Estimated by a model fitted to DFT

crystal & functional & remark & work of separation [J/m²] \\
\hline
cubic Ir(111)/tetragonal FePt(001) interface & ML-estimated r²SCAN+rVV10 & - & 5.5 \\
olivine-type BeAl$_2$O$_4$(010)/cubic CaTe(100) interface & ML-estimated r²SCAN+rVV10 & - & 1 \\
orthorhombic Ag$_2$GeO$_3$(010)/rhombohedral AlF$_3$(01$\bar{1}$2) interface & ML-estimated r²SCAN+rVV10 & - & 1.1 \\
Pnnm Zr2Se(110) on Pm-3m NbO(110) & ML-estimated r²SCAN+rVV10 & - & 2.3 \\
α-Ti$_3$SiC$_2$(0001)/fluorite-type DyH$_2$(111) interface & ML-estimated r²SCAN+rVV10 & - & 2.7 \\
cubic BaNbO$_3$(100)/hexagonal MnAs(10$\bar{1}$0) interface & ML-estimated r²SCAN+rVV10 & - & 1 \\
tetragonal HfH$_2$(101)/CdI2-type PdTe$_2$(0001) interface & ML-estimated r²SCAN+rVV10 & - & 1.4 \\
monoclinic HfTe$_3$(001)/orthorhombic CrB(021) interface & ML-estimated r²SCAN+rVV10 & - & 2.2 \\
cubic Fe$_4$N(100)/hexagonal Mg(0001) interface & ML-estimated r²SCAN+rVV10 & - & 2.5 \\
P63/mmc Co(10-10) on P213 RuSi(100) & ML-estimated r²SCAN+rVV10 & this method failed a lab check: work of separation & 3.6 \\
orthorhombic BaZnOS(010)/orthorhombic Sr$_3$As$_4$(110) interface & ML-estimated r²SCAN+rVV10 & - & 0.6 \\
Fm-3m VN(100) on R-3m Pt3Te4(0001) & ML-estimated r²SCAN+rVV10 & - & 0.8 \\
tetragonal Sn(110)/hexagonal TaB$_2$(10$\bar{1}$2) interface & ML-estimated r²SCAN+rVV10 & - & 2.5 \\
hexagonal Re(0001)/hexagonal WC(11$\bar{2}$0) interface & ML-estimated r²SCAN+rVV10 & - & 5.2 \\
orthorhombic MoP$_2$(010)/CuAu-I-type MnPt(101) interface & ML-estimated r²SCAN+rVV10 & - & 2.3 \\
β-Co(111)/orthorhombic Ca$_2$Si(100) interface & ML-estimated r²SCAN+rVV10 & this method failed a lab check: work of separation & 1.3 \\
rhombohedral CrBr$_3$(0001)/hexagonal WSe$_2$(0001) interface & ML-estimated r²SCAN+rVV10 & - & 0.3 \\
face-centered cubic Ag(100)/cubic CdF$_2$(111) interface & ML-estimated r²SCAN+rVV10 & this method failed a lab check: work of separation & 0.7 \\
F-43m YNiBi(110) on Pnma Sb2S3(100) & ML-estimated r²SCAN+rVV10 & - & 1.1 \\
P42/mmc PtS(101) on P212121 Ag2GeO3(001) & ML-estimated r²SCAN+rVV10 & - & 1.5 \\
CuAu(101) on WSi2(110) (molybdenum disilicide structure) & ML-estimated r²SCAN+rVV10 & this method has passed no lab check, and failed one on pairs that react & 2.9 \\
orthorhombic YF$_3$(101)/orthorhombic La$_3$TaO$_7$(110) interface & ML-estimated r²SCAN+rVV10 & - & 1.2 \\
orthorhombic PtGe$_2$(110)/A15 W(110) interface & ML-estimated r²SCAN+rVV10 & - & 3.7 \\
B-ended MoB$_2$(0001) (rhombohedral MoB$_2$ structure)–Be(0001) interface & ML-estimated r²SCAN+rVV10 & this method has passed no lab check, and failed one on pairs that react & 2.9 \\
Co2Si-type Ni$_2$Ge(100)/NaCl-type ThSe(100) interface & ML-estimated r²SCAN+rVV10 & - & 2.1 \\
Pm-3m ScPt3(110) on F-43m YNiBi(110) & ML-estimated r²SCAN+rVV10 & this method failed a lab check: work of separation & 3.1 \\
hexagonal Ru(10$\bar{1}$1)/B2 ThTe(111) interface & ML-estimated r²SCAN+rVV10 & - & 3.8 \\
Fd-3m LiGa(110) on Pm-3m YZn(111) & ML-estimated r²SCAN+rVV10 & - & 1.9 \\
hexagonal NdGa$_2$(10$\bar{1}$1)/α-W(100) interface & ML-estimated r²SCAN+rVV10 & - & 3.9 \\
NaCl-type LaBi(100)/TiSi$_2$(021) (Cmcm) interface & ML-estimated r²SCAN+rVV10 & - & 1.3 \\
monoclinic NbSb$_2$(10$\bar{1}$)/monoclinic Pt$_3$Si(110) interface & ML-estimated r²SCAN+rVV10 & - & 1.9 \\
orthorhombic Y$_3$Ge$_5$(001)/orthorhombic LaLuO$_3$(100) interface & ML-estimated r²SCAN+rVV10 & this method failed a lab check: work of separation & 1.1 \\